Surrogate-model predictions

## CuAu-I ordered InGaAs2 in P-4m2, Ba on Ga's site next to Sc on Ga's site, an ordered alloy
ML-predicted HSE06 results
remark: shallow levels aren't counted
transition level above valence band (0/-1): 0.28 eV

## 2H-WSe2, Nb on the W sublattice directly beside Ge occupying one W site
ML-HSE06 results
complex binding energy for total charge 0: -0.02 eV

## α-Al2O3, B on Al's site next to Hf on Al's site
ML-HSE06 results
remark: shallow levels aren't counted
thermodynamic charge transition level (+1/-1) from the valence band: 6.28 eV

## β-Ga2O3, Nb interstitial in charge state +2
ML-predicted r2SCAN results
migration barrier: 1.18 eV

## Si3N4 in P63/m, He interstitial in the +2 charge state, β-phase
ML-r2SCAN results
kinetic barrier to long-range diffusion: 0.29 eV

## CdTe in F-43m, Au migration by the interstitial mechanism, zinc-blende, charge +1
ML-predicted r2SCAN results
migration enthalpy: 0.49 eV

## MgO, interstitial Te atom [+2], rock-salt
ML-predicted r2SCAN results
activation energy for migration: 1.63 eV

## Sc2O3 in Ia-3, mobile interstitial Cu with charge +1, bixbyite
ML-predicted r2SCAN results
hopping barrier for long-range diffusion: 0.78 eV